Estimated by a model fitted to DFT

## Al-terminated Ti2AlN(0001)–NiAl(110) interface
estimated r2SCAN+rVV10 results
remark: this method has passed no lab check, and failed one on pairs that react
work of interfacial separation per unit area: 3 J m⁻²

## Ti2GaN(0001) [P63/mmc] grown on HfH2(101) [I4/mmm]
estimated r2SCAN+rVV10 results
interface separation energy: 3.5 J m⁻²

## P63/mmc Ti2GaN(0001) on I4/mmm In(110)
estimated r2SCAN+rVV10 results
interface separation energy: 3 J m⁻²

## Fm-3m NbC(100) on P21/c LaVO4(010)
estimated r2SCAN+rVV10 results
remark: this method failed a lab check: work of separation
interface separation energy: 0.9 J m⁻²

## ZrGe(001) [Pnma] grown on TaN(10-10) [P-6m2]
estimated r2SCAN+rVV10 results
interface separation energy: 1.7 J m⁻²

## Ti3Al(10-10) [P63/mmc] grown on GeSb2Te4(0001) [R-3m]
estimated r2SCAN+rVV10 results
remark: this method failed a lab check: work of separation
interface separation energy: 2.1 J m⁻²

## ScPO4(100)–Cd(0001) interface
estimated r2SCAN+rVV10 results
remark: this method failed a lab check: a work of adhesion's change between two substrates
work of interfacial separation per unit area: 0.4 J m⁻²

## P21/m ZrTe3(10-1) on R-3c LaCuO3(11-20)
estimated r2SCAN+rVV10 results
interface separation energy: 1.5 J m⁻²

## In(110) [I4/mmm] grown on TlSbTe2(0001) [R-3m]
estimated r2SCAN+rVV10 results
remark: this method failed a lab check: work of separation
interface separation energy: 0.4 J m⁻²

## PtSi(210)–Pb(111) interface
estimated r2SCAN+rVV10 results
remark: this method has passed no lab check, and failed one on pairs that react
work of interfacial separation per unit area: 1.3 J m⁻²

## N-terminated Ti3AlN(111)–NiAl(110) interface
estimated r2SCAN+rVV10 results
remark: this method has passed no lab check, and failed one on pairs that react
work of interfacial separation per unit area: 2.8 J m⁻²

## MoP(0001) [P-6m2] grown on BaO(100) [Fm-3m]
estimated r2SCAN+rVV10 results
remark: this method failed a lab check: work of separation
interface separation energy: 1.4 J m⁻²